Task: estimate the ML-r2SCAN+rVV10 result for Cs4As2S5 (space group Cm).
Answer: estimated band gap 2.31 eV

Q: What does ML-r2SCAN with HSE06's shift give for amorphous Ge20S10Te70 (remark: a learned potential made the glass; this method failed a lab check)?
A: The estimated E_Tauc is 0.67 eV.

Task: estimate the ML-DFT-r2SCAN result for Ac4P3S (space group Cmmm).
Answer: plasma frequency ωp 3.48 eV

Q: What does ML-DFT-r2SCAN give for the (210) surface of Hf5OGe4 (space group P4/m)?
A: The surface energy γ is 1.44 J/m².

Q: What does ML-DFT-r2SCAN give for a (10-14)-oriented surface of HgNi4O5 (space group R-3m)?
A: The surface energy γ is 0.83 J/m².

Q: What does ML-DD-RSH-CAM give for a vacant oxygen site in MgPdO2 (space group R-3m) (remark: further charges may be stable)?
A: The charge-state transition level (0/+) referenced to the VBM is 1.15 eV.

Q: What does ML-DFT-r2SCAN give for Sm4Zn3In10AsS21 (space group P21)?
A: The E_form is -1.13 eV/atom.

Task: estimate the ML-r2SCAN with HSE06 band edges result for Co on Nb's site in MgNb2O6 (space group Pbam) (remark: further charges may be stable).
Answer: charge-state transition level (-/0) referenced to the VBM 1.42 eV

Task: estimate the ML-DFT-r2SCAN result for Li2SrGeS4 (space group I-42m).
Answer: ion-clamped dielectric constant 4.55

Q: What does ML-DFT-r2SCAN give for CaZnGa2Ni4S9 (space group P2/m)?
A: The E_form is -0.83 eV/atom.

Task: estimate the ML-r2SCAN+rVV10 result for amorphous Al2O3-ZrO2 (molar ratio 58.7:41.3) (remark: a learned potential made the glass).
Answer: density 3.90 g cm⁻³

Task: estimate the ML-r2SCAN with hybrid band edges result for amorphous Pr0.9Mg0.1O1.45 on 3C-SiC (remark: a learned potential made the glass; this method failed a lab check; 4f levels left out).
Answer: CBO (Pr0.9Mg0.1O1.45 relative to 3C-SiC) 2.66 eV

Task: estimate the ML-r2SCAN+U and HSE06 result for SrLaFeWO6 (space group P1).
Answer: ion-clamped dielectric constant 5.03

Q: What does ML-DFT-r2SCAN give for Ti8NiBi11Au (space group Pmn2_1)?
A: The E_form is -0.23 eV/atom.

Q: What does ML-r2SCAN+rVV10 give for MgI2(0001)/InGaAs2(100) [zincblende (110)] (remark: this method failed a lab check)?
A: The interface separation energy is 0.20 J/m².

Task: estimate the ML-r2SCAN+rVV10 result for amorphous Cu59Ge35W6 (remark: a learned potential made the glass).
Answer: formation energy 0.20 eV/atom

Q: What does ML-r2SCAN+rVV10 give for a (10-13)-oriented surface of AgPt3Zn2 (space group P6/mmm)?
A: The work function is 4.89 eV.

Task: estimate the ML-DFT-r2SCAN result for CuBe6Au11O24 (space group C2/m).
Answer: ion-clamped dielectric constant (r²SCAN) 6.45

Q: What does ML-r2SCAN+rVV10 give for Na6OTe2 (space group P-3m1) (absolute temperature 300 K)?
A: The kL (no isotope scattering) is 1.61 W/m-K.

Task: estimate the ML-DFT-r2SCAN result for La3Y3Ga8Si4 (space group I-4m2).
Answer: plasma frequency ωp 2.95 eV

Q: What does ML-r2SCAN+rVV10 give for a Pb(001)/γ-LiAlO2-type LiAlO2(100) stack (remark: this method failed a lab check)?
A: The work of interfacial separation per unit area is 0.29 J/m².

Q: What does ML-DFT-HSE06 give for BaCaSi2F12 (space group R-3)?
A: The estimated band gap is 10.09 eV.

Task: estimate the ML-DFT-r2SCAN result for dilute-limit Hf incorporation in Mn (space group Fm-3m).
Answer: solution enthalpy referenced to the pure solute element 0.13 eV

Task: estimate the ML-HSE06+D3 result for Cs12TlSiS8 (space group P63mc).
Answer: E_form -1.16 eV/atom

Q: What does ML-DFT-r2SCAN give for Pt2AlSn (space group P2_1/m)?
A: The elastic shear modulus is 53 GPa.

Q: What does ML-r2SCAN+rVV10 give for Na(110) on TiO2(101) (anatase structure) (remark: this method failed a lab check)?
A: The work of interfacial separation per unit area is 1.12 J/m².

Task: estimate the ML-HSEsol result for Ba2RaMn9S12 (space group P2_1/m).
Answer: estimated band gap 2.76 eV

Task: estimate the ML-r2SCAN+rVV10 with HSE06 band edges result for Rh(001) on BiOCl(001) (matlockite structure).
Answer: electron Schottky barrier 0.06 eV

Q: What does ML-r2SCAN+rVV10 with HSE06 band edges give for R-3m TlBiTe2(10-14) on P63/mmc MoS2(0001)?
A: The VBO (TlBiTe2 relative to MoS2) is 0.82 eV.

Q: What does ML-r2SCAN+U and HSE06 give for MnH2ThAsO6 (space group C2/m)?
A: The static dielectric constant is 13.1.

Q: What does ML-DFT-r2SCAN give for PtRuNi (space group Pmmn)?
A: The plasma frequency ωp is 5.12 eV.

Q: What does ML-DFT-r2SCAN give for LuCa2 (space group Fd-3m)?
A: The room-temperature resistivity is 36.7 μΩ·cm.